Surrogate-model predictions

monoclinic HfO2 [P21/c], Re on Hf's site next to Ta on Hf's site | ML-HSE06 | binding energy (positive if they attract) (Re_Hf(-1) + Ta_Hf(0) → Re_Hf–Ta_Hf(-1)) 0.33 eV
wurtzite GaN [P63mc], O on N's site next to Ta on Ga's site | ML-HSE06 | binding energy (positive if they attract) (O_N(+1) + Ta_Ga(0) → O_N–Ta_Ga(+1)) 0.28 eV